Task: estimate the ML-r2SCAN with HSE06 band edges result for the cadmium telluride (001)–HfMo$_2$ interface (remark: this method failed a lab check).
Answer: electron Schottky barrier 0.4 eV

Task: estimate the ML-r2SCAN with HSE06 band edges result for the c-BN(110)–Pd$_2$Ge interface (remark: this method failed a lab check).
Answer: electron Schottky barrier 2.6 eV

Q: What does ML-r2SCAN with HSE06 band edges give for the AlGaN$_2$(10-10)–Pd$_5$B$_2$ interface (remark: this method failed a lab check)?
A: The electron Schottky barrier is 1.8 eV.

Q: What does ML-r2SCAN with HSE06 band edges give for the 3C-SiC(110)–LaIr$_5$ interface (remark: this method failed a lab check)?
A: The electron Schottky barrier is 0.5 eV.

Q: What does ML-r2SCAN with HSE06 band edges give for the aluminum nitride (0001)–NbAu$_2$ interface (remark: this method failed a lab check)?
A: The electron Schottky barrier is 2.5 eV.

Q: What does ML-r2SCAN with HSE06 band edges give for the diamond(001)–AuIn$_2$ interface (remark: this method failed a lab check)?
A: The electron Schottky barrier is 4.5 eV.

Task: estimate the ML-r2SCAN with HSE06 band edges result for MoNi4 on H-terminated diamond(110) (remark: this method failed a lab check).
Answer: electron Schottky barrier 4.9 eV

Task: estimate the ML-r2SCAN with HSE06 band edges result for the β-Ga$_2$O$_3$(010)–tungsten diboride interface (remark: this method failed a lab check).
Answer: electron Schottky barrier 0.3 eV

Q: What does ML-r2SCAN with HSE06 band edges give for the cadmium selenide (0001)–Ni$_4$B$_3$ interface (remark: this method failed a lab check)?
A: The electron Schottky barrier is -0.2 eV.

Q: What does ML-r2SCAN with HSE06 band edges give for the Ga$_2$AsP(001)–Ru$_2$B$_3$ interface (remark: this method failed a lab check)?
A: The electron Schottky barrier is 1.0 eV.

Task: estimate the ML-r2SCAN with HSE06 band edges result for the α-Ga$_2$O$_3$(0001)–ScPd interface (remark: this method failed a lab check).
Answer: electron Schottky barrier 0.0 eV

Task: estimate the ML-r2SCAN with HSE06 band edges result for the α-Ga$_2$O$_3$(0001)–hafnium digermanide interface (remark: this method failed a lab check).
Answer: electron Schottky barrier 0.3 eV